Within ML-r2SCAN, GaHf2 (P-62m, hexagonal) is found to have a smallest intraband plasma frequency of 2.3 eV.

Within ML-r2SCAN, AlZn3Ni2La2 (Cm, monoclinic) is found to have a mass per unit volume of 6.9 g/cm³.